NdTm₆Cu₄NiGe₇ in #63 / ML-r2SCAN / avg. Im ε_inter for λ from 800 to 2500 nm: 25.7